Neural-network predictions for real and hypothetical materials (not calculations).

Sr2Pt3In [R-3m], (02-21) surface; ML-DFT (r2SCAN); mean in-plane tensile surface stress 1.8 N/m
MgTi4Au [F-43m], (110) surface; ML-DFT (r2SCAN); mean in-plane tensile surface stress 1.1 N/m